Compound; Space group; Method; Bulk modulus [GPa]
GaPd4Zn2Ge; P4/mmm, tetragonal; ML-r2SCAN; 157
WPt3; Pm-3m, cubic; ML-r2SCAN; 295
Y4Ir3; I-43m, cubic; ML-PBEsol; 107
ZrIrGe; Pnma; ML-r2SCAN; 202